Surrogate-model predictions

ZnGa$_2$Se$_4$(100) deposited on MgS(100) by estimated r2SCAN+rVV10 -> work of separation (WoS) 0.2 J m-2
Ag$_2$O(100) deposited on Ca$_2$Ge(100) by estimated r2SCAN+rVV10 -> work of separation (WoS) 2.9 J m-2
Nb$_3$Pt(111) deposited on SnS$_2$(0001) by estimated r2SCAN+rVV10 (remark: this method failed a lab check: work of separation) -> work of separation (WoS) 3.9 J m-2
CaWO$_4$(112) (scheelite structure) with a TiN(001) overlayer by estimated r2SCAN+rVV10 (remark: this method failed a lab check: a work of adhesion's change between two substrates) -> interfacial cleavage energy 0.8 J m-2
P42/mnm CoGa3(100) on Cmc21 MoP2(010) by estimated r2SCAN+rVV10 -> work of separation (WoS) 1.7 J m-2
TbHg(100) deposited on TaSb$_2$(10-1) by estimated r2SCAN+rVV10 -> work of separation (WoS) 2.5 J m-2
Ta$_2$C(0001) deposited on Hf$_2$N$_2$S(0001) by estimated r2SCAN+rVV10 (remark: this method failed a lab check: work of separation) -> work of separation (WoS) 3.5 J m-2
FeNi$_3$(100) deposited on HfMo$_2$(100) by estimated r2SCAN+rVV10 -> work of separation (WoS) 4.9 J m-2